Please note that all values here are machine-learned estimates of the indicated method's results, not actual calculations or measurements. Some random noise has been added.

[estimated HSE06] The defect-pair binding energy (all species neutral, positive for attraction) for a substitutional Ag atom adjacent to a substitutional Na atom in Si (Fd-3m) is about 1.86 eV.
The estimated HSE06 result for the pair dissociation energy (energy needed to split the neutral pair into isolated neutral defects) of the 1NN complex of the W interstitial with a single Ga atom replacing Ge in SiGe, ordered as zinc blende (the real alloy is random) is about 1.34 eV.
The estimated HSE06 value of the binding energy (cost of moving the two defects far apart, all species neutral) for the In_Si substitutional defect directly beside the Cu-on-Si substitution in Si (Fd-3m) is 0.9 eV.
Here the pair binding energy (neutral charge states, negative if unbound) for a single vanadium interstitial adjacent to the Mo_i defect in germanium is given by estimated HSE06 as 1.58 eV.
Note that the estimated HSE06 defect-pair binding energy (all species neutral, positive for attraction) for an interstitial Li atom adjacent to an interstitial Hf atom in germanium is 0.7 eV.
We consider the Fe interstitial bound to the vacancy-dopant cluster Mg2V in Si (Fd-3m), for which the estimated HSE06 incremental binding energy (separate cluster and interstitial minus the combined complex, all neutral) is 1.69 eV.
For a system consisting of the Au interstitial bound to a cluster of three Si substituted next to a vacancy in germanium, the estimated HSE06 interstitial trapping energy (energy before capture minus energy after, neutral charge states throughout) is 5.2 eV.
Estimated HSE06 predicts the binding energy for the Al_i defect as a nearest neighbour of the Pd_Ge substitutional defect in SiGe, ordered as zinc blende (the real alloy is random) (remark: all defects neutral) to be about 2.25 eV.
